Approximate values from a learned model for known or invented materials.

formula  symmetry  system  functional  remark  result
ScMnPt6  P4/mmm  -  ML-DFT-r2SCAN  -  largest magnetic moment from the spin density integrated over an atomic sphere 4.1 μB
Mn8Ga16Co7SnO48  P21/c  at 300 K  ML-r2SCAN+U  -  cutoff frequency for 90% of the phonon heat transport 168 cm^-1
Sr2IrSnGe  P4/mbm  -  ML-DFT-r2SCAN  -  reflectance at 633 nm 51 %
CaMg3TiN4  No. 8  C replacing N (CN)  ML-r2SCAN with HSE06 band edges  further charges may be stable  E_CBM - E(0/1-) 2.1 eV